| crystal | symmetry | case | functional | remark | result |
|---|---|---|---|---|---|
| Ca2VSnO6 | No. 14 | temperature: 300 | ML-r2SCAN | - | average lattice thermal conductivity κ_L at 300 K without isotope scattering (Boltzmann transport equation, r2SCAN) 5.9 W m-1 K-1 |
| AlVO4 | Pa-3 | - | ML-r2SCAN | without LO-TO splitting | highest Γ-point phonon frequency 1054 cm⁻¹ |
| C20H16MnN6S10 | No. 2 | - | ML-HSE06 | - | estimated bandgap energy 1.15 eV |
| amorphous Ti45Ta39Y16 oxide | - | - | ML-r2SCAN | a learned potential made the glass | dielectric constant κ (static) 23.4 |
| Sr4Y8Zn9In3 | P4/mbm | (110) surface | ML-r2SCAN | - | E_vac − E_F 3.18 eV |
| R-3m KErTe2(10-14) on R-3m B(10-11) | - | - | ML-r2SCAN+rVV10 | this method failed a lab check | interfacial work of separation 1.39 J m⁻² |
| Mg3Mo on amorphous Al2O3 | - | - | ML-r2SCAN | a learned potential made the glass; this method failed a lab check | eWF 3.41 eV |
| face-centered cubic Au | - | single copper impurity atom | ML-r2SCAN | - | enthalpy of solution from the pure element 0.02 eV |
| Ir(111) on La2SiO5(100) (X1 oxyorthosilicate structure) | - | - | ML-r2SCAN+rVV10 with HSE06 band edges | - | n-type Schottky barrier height 3.47 eV |
| Na2MnCoSb2O8 | P-1 | - | ML-r2SCAN+U | - | heat of formation -1.77 eV atom⁻¹ |
| bilayer SrPS3 | - | - | ML-r2SCAN+rVV10 | this method failed a lab check | work of adhesion 0.230 J m⁻² |
| Ba2GaBi2AsO9 | No. 44 | at 300 K | ML-r2SCAN | - | phonon thermal conductivity of the isotopically pure crystal 1.43 W m-1 K-1 |